{"compound": "Cl10CoNa3SnTi", "space_group": "#5", "method": "ML-r2SCAN+U+rVV10", "mh [mₑ]": 2.66}
{"compound": "Si3H20C15O21", "space_group": "Pnma", "method": "ML-r2SCAN", "mh [mₑ]": 10.5}